Surrogate-model predictions

| Formula | Functional | Remark | Work of separation [J/m²] |
|---|---|---|---|
| film of fcc Ag(111) on C15 PrMg2(111) | ML-r²SCAN+rVV10 | - | 1.83 |
| film of tetragonal Mo5Si3(101) on rhombohedral MoS2(0001) | ML-r²SCAN+rVV10 | this method failed a lab check: work of separation | 1.19 |
| film of monoclinic MgV2O6(001) on α-BiNbO4(110) | ML-r²SCAN+rVV10 | - | 1.33 |
| film of cubic CoSi2(110) on hexagonal NaO(10-10) | ML-r²SCAN+rVV10 | this method failed a lab check: work of separation | 2.55 |